Values estimated by a neural network for possibly hypothetical materials (not first-principles results)

Ru4Au (I4/m) by ML-r2SCAN → optical reflectivity R at 550 nm 74.8 %